None of the values below was calculated or measured; each is a machine-learned estimate of what the named method would yield. Some random noise has been added.

Based on ML-HSE06, the neutral binding energy (referenced to the two isolated neutral defects, positive if pairing is favoured) for the first-neighbour pair formed by the Nb_i defect and one Cl atom in an interstitial position in wurtzite AlN is estimated at 4.8 eV.
Note on the Cr_i defect next to one Ga atom in place of a host Be atom in BeO (P63mc): defect-pair binding energy (all species neutral, positive for attraction) with ML-HSE06 is 0.19 eV.
Property: pair binding energy (energy of the isolated neutral defects minus that of the neutral pair); system: the C interstitial as a nearest neighbour of a single Sb atom replacing Ti in rutile TiO2; ML-HSE06 value: 1.0 eV.
Next is one P atom in place of a host W atom paired with one H atom adsorbed on the sheet at nearest-neighbour distance in monolayer WSe2, where ML-HSE06 puts the pairing energy (isolated neutral defects minus neutral pair, positive if bound) at about 2.2 eV.
With ML-HSE06, the pairing energy (isolated neutral defects minus neutral pair, positive if bound) for the H-on-O substitution with interstitial Mo as its nearest neighbour in La2O3 is about 2.8 eV.
The ML-HSE06 prediction for the pairwise binding energy of rutile TiO2 with Cl at an interstitial site sitting right next to a single Cl atom replacing O (remark: all defects neutral) is 1.5 eV.
Estimated binding energy for W on the Si sublattice and Nb at an interstitial site on neighbouring sites in SiC (F-43m) (remark: all defects neutral) (ML-HSE06): 2.3 eV.
Evaluating the association energy (energy released on pairing, with all species neutral) for an extra Mo atom between lattice sites next to Sb substituting for O in Ga2O3 with ML-HSE06 gives about 1.1 eV.
ML-HSE06 neutral-state binding energy for an extra W atom between lattice sites with interstitial H as its nearest neighbour in zinc-blende GaAs: 1.7 eV.
The ML-HSE06 result for the neutral binding energy (referenced to the two isolated neutral defects, positive if pairing is favoured) of one N atom in place of a host Te atom paired with one B atom in an interstitial position at nearest-neighbour distance in ZnTe (F-43m) is 5.0 eV.
Note on the Cu_i defect in the first coordination shell of the P_C substitutional defect in 4H-SiC: pairing energy (isolated neutral defects minus neutral pair, positive if bound) with ML-HSE06 is 0.92 eV.
According to ML-HSE06, the pair binding strength (energy by which the neutral pair lies below its separate neutral constituents) for the Bi_Te substitutional defect as a nearest neighbour of Ge at a site normally held by Zn in ZnTe equals 2.1 eV.
Next is P on the As sublattice and Cl at a site normally held by As on neighbouring sites in AlAs (F-43m), where ML-HSE06 puts the defect binding energy (pair and separate parts all uncharged, positive means bound) at 0.5 eV.
ML-HSE06 | a pair of adjacent defects in tetragonal SrTiO3 comprising one Cr atom in place of a host Sr atom and interstitial Fe | pairing energy (isolated neutral defects minus neutral pair, positive if bound) | 3.0 eV
The complex binding energy (sum of the two neutral formation energies minus that of the neutral pair) that ML-HSE06 assigns to substitutional Sn on the Hf site and the Au-on-Hf substitution on neighbouring sites in hafnon, HfSiO4 is 0.19 eV.
